Machine-learning estimates, not calculations

According to ML-estimated HSE06, the Al_Hf-Lu_Hf complex in ferroelectric orthorhombic HfO2 has a binding energy (Fermi level at the host's own trapped hole's level) of 1.24 eV.